These calculated values have been blurred a little, so none is exact

Crystal; Symmetry; System; Functional; Remark; Result
diamond cubic Si; -; C_i defect as a nearest neighbour of Pt at a site normally held by Si; approximate HSE06; "Pt_Si–C_i(0) can rearrange into a lower defect; the host may rearrange around Pt_Si–C_i(0); Pt_Si–C_i can rearrange into a lower defect"; transition level above valence band (0/-1) 0.11 eV
B1 MgO; -; nearest-neighbour configuration of Li at a site normally held by Mg and Na occupying one Mg site; approximate HSE06; -; energy of the 0/-1 transition above the valence band top 0.71 eV
α-Al2O3; R-3c; first-neighbour pair formed by substitutional Zn on the Al site and substitutional Zn on the Al site; approximate HSE06; -; transition level above valence band (0/-1) 0.93 eV
monoclinic ZrO2; -; nearest-neighbor pair of a La atom occupying a Zr site and Ge substituting for Zr; approximate HSE06; the host may rearrange around Ge_Zr–La_Zr(+1); +1/0 ionization level above the VBM 0.51 eV
CaF2; Fm-3m; vacant calcium site beside oxygen on the fluorine site; approximate HSE06; "O_F–v_Ca(+1) can rearrange into a lower defect; the host may rearrange around O_F–v_Ca(+1); the host may rearrange around O_F–v_Ca(-1); O_F–v_Ca can rearrange into a lower defect"; energy of the +1/-1 transition above the valence band top 2.39 eV
HfZrO4; Pc; Sr atom occupying a Hf site next to Y in place of one Zr atom, an ordered alloy; approximate HSE06; "the host may rearrange around Sr_Hf–Y_Zr(+1); the host may rearrange around Sr_Hf–Y_Zr(0)"; +1/0 level, VBM-referenced 1.27 eV
polar orthorhombic HfO2; -; Si substituting for Hf paired with an O vacancy; approximate HSE06; -; -3/-4 level relative to the VBM 5.12 eV
rutile SnO2; -; single Zn atom replacing Sn directly beside Zn occupying one Sn site; approximate HSE06; the host may rearrange around Zn_Sn–Zn_Sn(-2); position of the -2/-3 level above the VBM 2.26 eV
ZnTe; F-43m; nearest-neighbour configuration of P substituting for Te and a single Te vacancy; approximate HSE06; "the host may rearrange around P_Te–v_Te(-1); P_Te–v_Te can rearrange into a lower defect"; energy of the +1/-1 transition above the valence band top 1.24 eV
β-Ga2O3; -; nearest-neighbour pair of Be occupying one Ga site and a single N atom replacing O; approximate HSE06; Be_Ga–N_O(+1) is lower with its parts further apart; transition level for +1/-1 relative to the VBM 1.57 eV
wurtzite AlN; P63mc; Ga on Al's site next to a vacancy of N; approximate HSE06; -; +1/0 ionization level above the VBM 4.56 eV
alpha-quartz SiO2; P3221; B-on-Si substitution adjacent to the Hf_Si substitutional defect; approximate HSE06; -; ε(0/-1) − E_V 1.98 eV